* CdNa2Cl3F (Immm, No. 71): ML-r2SCAN+rVV10 shifted to the HSE06 gap direct absorption edge (α = 1 μm⁻¹) 5.56 eV
* Na2CoNi2BrF10 (P21/c): ML-r2SCAN+U shifted to the HSE06 gap direct absorption edge (α = 1 μm⁻¹) 1.74 eV
* SrNiSc2S4 (Cmcm): ML-r2SCAN shifted to the HSE06 gap direct absorption edge (α = 1 μm⁻¹) 1.07 eV
* TaGaSrO5 (C2/c, No. 15): ML-r2SCAN shifted to the HSE06 gap direct absorption edge (α = 1 μm⁻¹) 5.52 eV
* BaLa3Sr2O8 (Amm2): ML-r2SCAN+U shifted to the HSE06 gap direct absorption edge (α = 1 μm⁻¹) 2.26 eV
* Sr2GeBi2F14 (P2, No. 3): ML-r2SCAN shifted to the HSE06 gap with spin–orbit coupling direct absorption edge (α = 1 μm⁻¹) 5.81 eV
* Cr4Fe2O9 (P-3c1): ML-r2SCAN+U shifted to the HSE06 gap direct absorption edge (α = 1 μm⁻¹) 3.02 eV
* TiRb2O2Te (P-1, No. 2): ML-r2SCAN shifted to the HSE06 gap direct absorption edge (α = 1 μm⁻¹) 3.05 eV
* HfNd7Sr2Se4N14 (P1, No. 1): ML-r2SCAN+rVV10 shifted to the HSE06 gap direct absorption edge (α = 1 μm⁻¹) 1.29 eV
* AgFrH3 (I4/mmm, No. 139): ML-r2SCAN shifted to the HSE06 gap direct absorption edge (α = 1 μm⁻¹) 3.07 eV
* Ga3As4O14 (P-1, No. 2): ML-r2SCAN+U shifted to the HSE06 gap direct absorption edge (α = 1 μm⁻¹) 3.20 eV
* ZnPtBr2Cl4 (P-1): ML-r2SCAN+rVV10 shifted to the HSE06 gap direct absorption edge (α = 1 μm⁻¹) 2.81 eV
* BaSrSi2Pb2O8 (Pnma): ML-r2SCAN shifted to the HSE06 gap direct absorption edge (α = 1 μm⁻¹) 4.71 eV
* Bi10O12(TeO4)3 (C2): ML-r2SCAN shifted to the HSE06 gap direct absorption edge (α = 1 μm⁻¹) 3.70 eV
* Ti20H34N4O18Bi2 (P-1, No. 2): ML-r2SCAN+rVV10 shifted to the HSE06 gap direct absorption edge (α = 1 μm⁻¹) 1.27 eV
* NiNb2P6O21 (P21/c, No. 14): ML-r2SCAN+U shifted to the HSE06 gap direct absorption edge (α = 1 μm⁻¹) 4.20 eV
* ZnNaFrS2 (Cmme, No. 67): ML-r2SCAN+rVV10 shifted to the HSE06 gap direct absorption edge (α = 1 μm⁻¹) 3.65 eV
* RuRbFr2Cl6 (Fm-3m, No. 225): ML-r2SCAN shifted to the HSE06 gap direct absorption edge (α = 1 μm⁻¹) 3.09 eV
* DyCs2P2S7 (P21/c, No. 14): ML-r2SCAN+rVV10 shifted to the HSE06 gap direct absorption edge (α = 1 μm⁻¹) 3.71 eV
* Na2Ag4PbBr4Cl4 (I4/mmm): ML-r2SCAN+rVV10 shifted to the HSE06 gap direct absorption edge (α = 1 μm⁻¹) 3.70 eV
* P7H3F3O2 (P21/c): ML-r2SCAN+rVV10 shifted to the HSE06 gap direct absorption edge (α = 1 μm⁻¹) 3.46 eV
* Ge8H10N2O7S (P-1): ML-r2SCAN+rVV10 shifted to the HSE06 gap direct absorption edge (α = 1 μm⁻¹) 4.36 eV
* CuTl2Y2Ba2PS9 (I-4, No. 82): ML-r2SCAN shifted to the HSE06 gap direct absorption edge (α = 1 μm⁻¹) 2.74 eV
* C28H20Cl6P4 (P-1): ML-r2SCAN+rVV10 shifted to the HSE06 gap direct absorption edge (α = 1 μm⁻¹) 4.32 eV